Q: What does ML-r2SCAN meta-GGA give for ScSi3N5 (Pna21)?
A: The static dielectric constant κ is 12.6.

Task: estimate the ML-r2SCAN meta-GGA result for BaCu2O4 (#53).
Answer: static dielectric constant κ 9.5

Q: What does ML-r2SCAN meta-GGA give for F7In2NSi2 (#4)?
A: The static dielectric constant κ is 13.6.

Task: estimate the ML-r2SCAN meta-GGA result for Ba8F8Mn4O3S9 (#1).
Answer: static dielectric constant κ 13.6

Q: What does ML-r2SCAN meta-GGA give for F9MgSn2 (#2)?
A: The static dielectric constant κ is 7.8.

Q: What does ML-r2SCANh give for HNbO6W (#1)?
A: The static dielectric constant κ is 27.5.

Q: What does ML-r2SCANh give for Gd2Pd4Rb2S17Se5U7 (#46)?
A: The static dielectric constant κ is 16.9.

Task: estimate the ML-r2SCAN0 result for O9Rh4Sr3 (#8).
Answer: static dielectric constant κ 14.8